Learned estimates of DFT results for known or invented materials.

compound & method & remark & hole barrier from the first layer into the second [eV] \\
\hline
junction between β-Al1.5In0.5O3 and β-Al0.5In0.5GaO3 on a (010) β-In0.25Ga1.75O3 substrate & an ML model of a dielectric-dependent hybrid + SOC & this method failed a lab check & -0.41 \\